Surrogate-model predictions for possibly hypothetical materials.

When AuNa3Sb2 (space group Fd-3m) is calculated with ML-r2SCAN meta-GGA, the Re(ε) at 633 nm is 4.
We ran ML-r2SCAN meta-GGA on InAu5Ba (space group R-3m) and found that its Re(ε) at 633 nm is -9.